According to ML-r2SCAN with HSE06's shift, silicon aluminum oxynitride glass (Si0.54Al0.46O1.309N0.307) (remark: a learned potential made the glass; this method failed a lab check) has a predicted Tauc-plot optical bandgap of 5.71 eV.